Surrogate-model predictions

compound, symmetry, case, theory, "Eb (positive means attraction) for n-type limit, EF = Ec [eV]"
molybdenite (MoS2), P6_3/mmc, complex of interstitial F and a substitutional W impurity at the Mo site, estimated HSE06, -0.1